Machine-learning estimates, not calculations

Task: estimate the ML-estimated r2SCAN result for Cr_Co + V_Co complex in fluorite-type CoSi2.
Answer: migration enthalpy 2.48 eV

Q: What does ML-estimated HSE06 give for Ga_i [-1] in Hf0.5Zr0.5O2 in hafnia's polar orthorhombic form, with Hf and Zr in alternate (001) planes?
A: The migration barrier is 1.13 eV.

Q: What does ML-r2SCAN give for Ti atom at an interstitial site carrying total charge 0 in SiC (4H)?
A: The migration barrier is 2.7 eV.

Q: What does surrogate DFT (r2SCAN) give for diffusion of interstitial vanadium in diamond-cubic elemental silicon (+1 charge state)?
A: The migration barrier is 1.18 eV.

Task: estimate the ML-estimated HSE06 result for the -1 state of Ge substituting B and migrating via a B vacancy in zinc-blende BAs.
Answer: migration barrier 3.7 eV

Task: estimate the ML-HSE06 result for the K interstitial in charge state +1 in CaF2 (fluorite-type).
Answer: long-range migration barrier 1.98 eV

Q: What does surrogate HSE06 give for interstitially diffusing C, q = 0 in In2O3 (Ia-3) (bixbyite)?
A: The migration energy is 2.03 eV.

Task: estimate the surrogate r2SCAN result for Sr_int^+2 in ZrO2 (monoclinic).
Answer: migration energy 2.28 eV

Q: What does ML-estimated r2SCAN give for Cr interstitial carrying total charge +1 in cuprite Cu2O?
A: The migration barrier is 0.65 eV.

Task: estimate the surrogate HSE06 result for P in interstitial configuration carrying total charge -1 in BeO (P63mc) (wurtzite).
Answer: hopping barrier for long-range diffusion 1.5 eV

Q: What does ML-predicted r2SCAN give for interstitial Ti atoms in the +3 charge state in Y2O3 (Ia-3) (bixbyite)?
A: The migration barrier is 1.91 eV.

Task: estimate the ML-r2SCAN result for Fe migration by the vacancy mechanism in Sc2O3 (Ia-3) (bixbyite, on Sc's site, paired with a vacancy of Sc, charge +2).
Answer: migration barrier 2.81 eV

Q: What does ML-predicted HSE06 give for the -2 state of Si(i) in zinc-blende GaAs?
A: The migration enthalpy is 0.98 eV.

Task: estimate the ML-HSE06 result for the 0 state of Si substituting C and migrating via a C vacancy in C (Fd-3m) (diamond-cubic).
Answer: hopping barrier for long-range diffusion 8.5 eV

Task: estimate the estimated HSE06 result for mobile interstitial B in charge state +3 in GeO2 (P3121) (α-quartz).
Answer: long-range migration barrier 0.87 eV